Q: What does ML-r2SCAN+rVV10 give for melt-quenched amorphous Nb₀.₆₁Sc₀.₃₉O₂.₁₁ (remark: a learned potential made the glass)?
A: The formation energy is -3.19 eV/atom.

Task: estimate the ML-r2SCAN+rVV10 result for amorphous Sn61In26Ga13 oxide (remark: a learned potential made the glass).
Answer: formation energy -1.78 eV/atom

Task: estimate the ML-r2SCAN+rVV10 result for melt-quenched amorphous Zn₀.₇₅Mg₀.₁₃In₀.₁₂O₁.₀₆ (remark: a learned potential made the glass).
Answer: formation energy -1.72 eV/atom

Task: estimate the ML-r2SCAN+rVV10 result for melt-quenched amorphous Zr₀.₇₉Sr₀.₂₁Ox (remark: a learned potential made the glass).
Answer: formation energy -3.61 eV/atom

Task: estimate the ML-r2SCAN+rVV10 result for melt-quenched amorphous Si₀.₄₂Ge₀.₃₅B₀.₂₃O₁.₈₉ (remark: a learned potential made the glass).
Answer: formation energy -2.42 eV/atom

Q: What does ML-r2SCAN+rVV10 give for melt-quenched amorphous Ta₀.₆₇Al₀.₂₁Y₀.₁₂O₂.₁₇ (remark: a learned potential made the glass)?
A: The formation energy is -3.16 eV/atom.

Task: estimate the ML-r2SCAN+rVV10 result for melt-quenched amorphous aluminum silicon oxynitride (Al₀.₅₉Si₀.₄₁O₁.₃₄₈N₀.₂₃₈) (remark: a learned potential made the glass).
Answer: formation energy -2.77 eV/atom

Q: What does ML-r2SCAN+rVV10 give for melt-quenched amorphous Ta₀.₇₇Te₀.₂₃Ox (remark: a learned potential made the glass)?
A: The formation energy is -2.62 eV/atom.